TiAl-ended Ti3AlN(111) (antiperovskite type) covered by Re(0001) was studied in ML-r2SCAN+rVV10 (remark: this method failed a lab check), where its work of separation equals 5.4 J/m². Within ML-r2SCAN+rVV10, MgCO3(10−14) (calcite type) covered by Sr(111) (remark: this method failed a lab check) is found to have a work of separation of 0.7 J/m². Within ML-r2SCAN+rVV10, CuZn(110) on CaTiO3(100) (orthorhombic perovskite structure) (remark: this method failed a lab check) is found to have a work of separation of 0.8 J/m². Mo2N(101) (anti-anatase type) covered by Al(001) was studied in ML-r2SCAN+rVV10 (remark: this method failed a lab check), where its work of separation equals 3.2 J/m².